Estimated by a model fitted to DFT

GdTaO₄(010) with a Fe₂B(101) overlayer by estimated r2SCAN+rVV10 (remark: this method failed a lab check: work of separation) → interfacial work of separation 1.18 J/m2
SnSe₂(0001) with a PtF₄(110) overlayer by estimated r2SCAN+rVV10 → interfacial work of separation 0.26 J/m2
LiPb(101̄1) with a TiAl₃(001) overlayer by estimated r2SCAN+rVV10 → interfacial work of separation 1.86 J/m2
LaGaO₃(100) with a K₂SiF₆(110) overlayer by estimated r2SCAN+rVV10 → interfacial work of separation 0.54 J/m2
ZrSiSe(001) with a LaCuO₃(011̄2) overlayer by estimated r2SCAN+rVV10 → interfacial work of separation 0.58 J/m2
c-BN(110) with a TaS₂(0001) overlayer by estimated r2SCAN+rVV10 (remark: this method failed a lab check: work of separation) → interfacial work of separation 0.34 J/m2
interface between Ce(111) and TiO₂(001) (brookite type) by estimated r2SCAN+rVV10 (remark: this method failed a lab check: a work of adhesion's change between two substrates) → interfacial work of separation 2.33 J/m2
ThTe(110) with a Ni₂In₃(011̄1) overlayer by estimated r2SCAN+rVV10 → interfacial work of separation 1.74 J/m2
Pm-3m LaMg(110) on P21/m TaSe3(001) by estimated r2SCAN+rVV10 → interfacial work of separation 2.02 J/m2
Pm-3m MgPd(111) on Pm-3m LaPd3(111) by estimated r2SCAN+rVV10 → interfacial work of separation 2.51 J/m2
interface between Nb(110) and ilmenite-structured ZnTiO₃(101̄4) by estimated r2SCAN+rVV10 (remark: this method failed a lab check: a work of adhesion's change between two substrates) → interfacial work of separation 2.7 J/m2
V₃B₄(001) with a WC(101̄0) overlayer by estimated r2SCAN+rVV10 → interfacial work of separation 6.67 J/m2
Nb(110) with a Sc₅Si₃(101̄0) overlayer by estimated r2SCAN+rVV10 → interfacial work of separation 3.86 J/m2
interface between Au(111) and antifluorite-structured Na₂O(111) by estimated r2SCAN+rVV10 (remark: this method failed a lab check: a work of adhesion's change between two substrates) → interfacial work of separation 0.69 J/m2
P(010) with a Ba₂ZnAs₂(010) overlayer by estimated r2SCAN+rVV10 → interfacial work of separation 0.6 J/m2
KF(100) with a Ba₂OTe(001) overlayer by estimated r2SCAN+rVV10 → interfacial work of separation 0.27 J/m2